Read every value below as a machine-learned estimate of what the stated method would give, not as a calculation or measurement. Some random noise has been added.

In the ML-HSE description of a pair made of a Sc interstitial defect and a Zn interstitial defect in 2H-tungsten diselenide, the pairing energy (energy cost of separating the pair) for neutral pair from neutral constituents is 1.20 eV.
The value we adopt for the ML-HSE association energy (energy cost of separating the pair) for neutral pair from neutral constituents of vanadium on Ca's site next to interstitial Sc in CaF2 (Fm-3m) is 1.3 eV.
System: a S–Zr defect pair (S_As–Zr_In) in CuAu-I ordered InGaAs2 (No. 115, ordered alloy); functional: ML-HSE; E_bind (positive if bound) for neutral pair from neutral constituents: 0.66 eV.
For the binding energy (positive if they attract) (between neutral defects) for B at the In position next to a Ti interstitial (B_In–Ti_i) in InP (indium phosphide), the ML-HSE value is about 0.9 eV.
Note that the ML-HSE pair binding energy (positive = bound) for neutral defects for an interstitial Cl atom neighboring a Cl substitutional in C (Fd-3m, cubic) is 4.1 eV.
The binding energy of the complex for neutral defects (positive means attraction) that ML-HSE assigns to a vacancy of B next to Sb on As's site in cubic BAs (F-43m) is 1.5 eV.
Within the ML-HSE approximation, the pair binding energy (neutral pair from neutral constituents, positive if bound) for a tellurium–niobium defect pair (Te_O–Nbᵢ) in hafnon (HfSiO₄) takes the value about 1.0 eV.
